Estimated by a model fitted to DFT

rutile SnO2 in P42/mnm, Hf on Sn's site next to interstitial F by ML-predicted HSE06 -> pairing energy for Hf<sub>Sn</sub>[0] + F<sub>i</sub>[+] -> (Hf<sub>Sn</sub>-F<sub>i</sub>)[+] (positive means attraction) 0.59 eV
zircon-type HfO<sub>4</sub>Si, (Be<sub>Hf</sub> + P<sub>Hf</sub>) complex by estimated HSE06 (remark: shallow levels aren't counted) -> (+/0) charge transition level above the VBM 1.15 eV
alpha-quartz SiO2 in P3221, C on O's site next to interstitial Be by ML-estimated HSE06 -> pairing energy for C<sub>O</sub>[0] + Be<sub>i</sub>[2+] -> (C<sub>O</sub>-Be<sub>i</sub>)[2+] (positive means attraction) 0.74 eV
wurtzite BeO in P63mc, C on Be's site next to Fe on Be's site by ML-estimated HSE06 -> pairing energy for C<sub>Be</sub>[2-] + Fe<sub>Be</sub>[0] -> (C<sub>Be</sub>-Fe<sub>Be</sub>)[2-] (positive means attraction) 2.03 eV